Compound, Symmetry, Method, Remark, Result
In0.25Ga0.75As/In0.5Al0.5As on AlAs0.6875P0.3125(001), -, ML-HSE06 + spin-orbit coupling, this method failed a lab check, conduction band discontinuity ΔEc (positive if higher in In0.5Al0.5As) 0.28 eV
Cd6In6Bi2Se19, "C2, monoclinic", ML-r2SCAN meta-GGA, -, high-frequency dielectric constant ε∞ (r2SCAN) 7.84